Estimates, from a fitted model

ML-estimated band gap [electron volts]
Ag2GaAl0.9In0.1Se4 = 2.14
Cd0.3Ca0.7F2 = 8.57
RbNd2Ag3S5 = 2.23
La3InGe0.475O0.025S7 = 2.55
Li0.5GePb1.75S3.6O0.4 = 2.16
Y0.05CdBi0.95ClO2 = 3.09
Al2GeS = 1.80
SrFeSeO = 1.53
RbInTe2 [C2/c, No. 15] = 2.01
Al4SnS7 = 3.38
Zn0.4Se0.55Al0.6P0.45 = 2.61
Sb2S0.53Se2.47 = 1.19
LiAlHg2S4 = 2.41
RbSb5Se8 = 1.13
Na2Mo0.2W0.8O4 = 4.56
BaV2SeS8 = 1.39
Ba3Fe2SeO5 = 1.24
Ga1.2Sb0.8Te0.15 = 0.67
BaRbBiS3 = 1.76
Ba3Zn6Ge4Te0.97Se0.03O20 = 3.78
BaSrCaSb2 = 1.35
BiRuYO4F = 1.13
Sr2SmSbO6 = 4.01
CdSnTe9As8 = 0.69
K3.8Tl0.2SiSe4 = 2.56
Y10Se14O = 2.05
Sn0.1Ge0.9Se = 1.08
CaGa2Te4 = 1.01
La1.94Ho0.06Zr2O5S2 [I4/mmm, No. 139] = 3.08
N(BO2)3 = 4.29
RbGa3Te2O6F6 = 4.55
ErSnAgS4 = 1.60